Learned estimates of DFT results for real and hypothetical materials (not simulated directly):

When a Li substitutional on Zn (Li_Zn) in cubic Zn3BeSe4 in P-43m, cubic is calculated with ML-r2SCAN, against HSE06's band edges, the defect's deepest level, from the nearer band edge is 0.364 eV.

When a Na interstitial defect (Na_i) in monoclinic Cs2SiS3 in C2/m, monoclinic is calculated with ML-r2SCAN, against HSE06's band edges, the defect's deepest level, from the nearer band edge is 1.03 eV.

We ran ML-r2SCAN, against HSE06's band edges on an Al interstitial defect (Al_i) in cubic Bi12GeO20 in I23, cubic and found that its defect's deepest level, from the nearer band edge is 0.81 eV.

When Na on Sc's site in Ba2ScV3O11 in P21/c is calculated with ML-r2SCAN, against HSE06's band edges, the defect's deepest level, from the nearer band edge is 1.57 eV.

When a H interstitial defect (H_i) in triclinic PbHg6Al8Te20 in P1, triclinic is calculated with ML-r2SCAN, against HSE06's band edges, the defect's deepest level, from the nearer band edge is 0.379 eV.

When a Ga interstitial defect (Ga_i) in rhombohedral BiAlO3 in R3c, rhombohedral is calculated with ML-r2SCAN, against HSE06's band edges, the defect's deepest level, from the nearer band edge is 0.96 eV.

When a P substitutional on S (P_S) in tetragonal Tl4BeAl4Si2S13 in I-4c2, tetragonal is calculated with ML-r2SCAN, against HSE06's band edges, the defect's deepest level, from the nearer band edge is 0.92 eV.

When a P substitutional on S (P_S) in olivine-type Er2ZnS4 is calculated with ML-r2SCAN, against HSE06's band edges (remark: 4f levels left out), the defect's deepest level, from the nearer band edge is 1.22 eV.

We ran ML-r2SCAN, against HSE06's band edges on a B interstitial defect (B_i) in tetragonal SrHfO3 (strontium hafnate) in I4/mcm, tetragonal and found that its defect's deepest level, from the nearer band edge is 1.65 eV.

We ran ML-r2SCAN+rVV10, against HSE06's band edges on a H interstitial defect (H_i) in cubic La3Cu3Bi4 in I-43d, cubic and found that its defect's deepest level, from the nearer band edge is 0.138 eV.

We ran ML-r2SCAN, against HSE06's band edges on interstitial Ag in PbBiO2Br in Cmcm and found that its defect's deepest level, from the nearer band edge is 0.66 eV.

When a Ru substitutional on B (Ru_B) in zinc-blende boron nitride is calculated with ML-r2SCAN, against HSE06's band edges, the defect's deepest level, from the nearer band edge is 2.51 eV.

When a H interstitial defect (H_i) in cubic InGa7Sb8 in F-43m, cubic is calculated with ML-r2SCAN+rVV10, against HSE06's band edges, the defect's deepest level, from the nearer band edge is 0.190 eV.

When interstitial C in Al8In2O15 in C2 is calculated with ML-r2SCAN, against HSE06's band edges, the defect's deepest level, from the nearer band edge is 2.38 eV.

When a Cd interstitial defect (Cd_i) in corundum-type Mg4Nb2O9 is calculated with ML-r2SCAN, against HSE06's band edges, the defect's deepest level, from the nearer band edge is 1.52 eV.

When interstitial H in Ga3AlP4 in I-42m is calculated with ML-r2SCAN, against HSE06's band edges, the defect's deepest level, from the nearer band edge is 1.02 eV.

When a Br interstitial defect (Br_i) in orthorhombic Na2Mg3TaTe4S4 in Imm2, orthorhombic is calculated with ML-r2SCAN, against HSE06's band edges, the defect's deepest level, from the nearer band edge is 0.402 eV.

When a H interstitial defect (H_i) in cubic AlAs (aluminum arsenide) in F-43m, cubic is calculated with ML-r2SCAN, against HSE06's band edges, the defect's deepest level, from the nearer band edge is 0.97 eV.

When a Si interstitial defect (Si_i) in beta-barium orthotitanate is calculated with ML-r2SCAN, against HSE06's band edges, the defect's deepest level, from the nearer band edge is 2.19 eV.

When interstitial H in Sb8Se9S3 in P-1 is calculated with ML-r2SCAN+rVV10, against HSE06's band edges, the defect's deepest level, from the nearer band edge is 0.450 eV.

We ran ML-r2SCAN, against HSE06's band edges on a Fe substitutional on Cu (Fe_Cu) in orthorhombic Cu3PSe2S2 in Pmn21, orthorhombic and found that its defect's deepest level, from the nearer band edge is 0.63 eV.

When a Ge substitutional on P (Ge_P) in trigonal Mg3P2 (magnesium phosphide) in P-3m1, trigonal is calculated with ML-r2SCAN+rVV10, against HSE06's band edges, the defect's deepest level, from the nearer band edge is 0.59 eV.

When a H interstitial defect (H_i) in pyrochlore cadmium pyrotantalate is calculated with ML-r2SCAN, against HSE06's band edges, the defect's deepest level, from the nearer band edge is 0.241 eV.

We ran ML-r2SCAN, against HSE06's band edges on a F interstitial defect (F_i) in cubic SrSbO2Cl in I-43m, cubic and found that its defect's deepest level, from the nearer band edge is 1.37 eV.